LaScW$_{12}$ (P4/mmm) by ML-r²SCAN -> reflectance at the dip minimum 50 %